# Neural-network predictions for known or invented materials

Within ML-r2SCAN meta-GGA, rhombohedral Lu6TeIrPt2O18 [No. 148] is found to have a B0 of 187 GPa.
Within ML-r2SCAN meta-GGA, a neutral Al monovacancy in orthorhombic Al4SiN2 [No. 63] (Al-rich) is found to have a formation energy E_f of 0.10 eV.
Within an ML model of a dielectric-dependent hybrid + SOC, the PbHfxSn1−xO3 (x = 0.5)/BaHfxSn1−xO3 (x = 0.25) heterojunction on a (001) Ba0.5Pb0.5SnO3 substrate (remark: this method failed a lab check) is found to have a hole barrier from PbHf0.5Sn0.5O3 into BaHf0.25Sn0.75O3 of 1.08 eV.
The (010) surface of BaSr3Pd2O6 [Pmm2] (from the bulk band edges) was studied in ML-r2SCAN meta-GGA, where its valence band maximum below the vacuum level equals 2.61 eV.
Interstitial H in orthorhombic ScGaTe3 [No. 36] was studied in an ML model of the study of a defect (r²SCAN+rVV10, against HSE06's band edges) (remark: further charges may be stable), where its ΔHf of the defect at EF = E_VBM + Eg/2 in its most favorable growth limit equals 1.62 eV.
Within an ML model of the study of adsorption in HSE06 (starting from r²SCAN's structures), the (01-1) surface of C32H32N2O2 [P-1] is found to have a ΔE_O* (HSE06) of 2.29 eV.
Pd3Te2(010) (Cmcm)/SrMg2As2(10-11) (P-3m1) was studied in ML-r²SCAN+rVV10 with HSE06 band edges (remark: this method failed a lab check), where its n-type Schottky barrier equals 1.21 eV.
A dilute Pt solute in Mn [Pm-3n] was studied in ML-r2SCAN meta-GGA, where its heat of solution ΔH_sol from the pure element equals -1.37 eV.
The (10-14) surface of CdPdO3 [R-3] (from the bulk band edges) was studied in ML-r²SCAN+U, where its valence band maximum below the vacuum level equals 6.94 eV.
the (1 1 0) orthorhombic ZrMn2ZnO8 surface [No. 33] was studied in ML-GGA-PBEsol, where its γ_surf equals 0.65 J/m^2.
largely disordered V3Ca on amorphous ZrO2 was studied in ML-r2SCAN meta-GGA (remark: a learned potential made the glass; this method failed a lab check), where its effective metal work function equals 3.51 eV.
Within ML-r2SCAN meta-GGA, glassy Ni71W23H6 (at.%, mass density 2.243 g cm⁻³) (remark: a learned potential made the glass) is found to have a total dielectric constant (electronic + ionic) of 16.9.
monolayer PtS2 on TiC(100) was studied in ML-r²SCAN+rVV10, where its work per unit area to rigidly separate the interface equals 0.69 J/m^2.
Cd4ZnS5 [P63mc] was studied in ML-r²SCAN+rVV10, where its isotopically pure average lattice thermal conductivity at 300 K (r2SCAN, BTE) equals 7.8 W m⁻¹ K⁻¹.
Within ML-r²SCAN+rVV10, monolayer PbI2 in contact with In(101) is found to have a work per unit area to rigidly separate the interface of 0.26 J/m^2.
cubic TiCoPtIn [No. 216] was studied in ML-r2SCAN meta-GGA, where its unscreened plasma frequency equals 2.15 eV.